{"formula": "amorphous Zr78Fe22 oxynitride with 62% N", "xc": "ML-r2SCAN with HSE06's shift", "remark": "a learned potential made the glass; this method failed a lab check", "estimated Tauc gap [eV]": 2.78}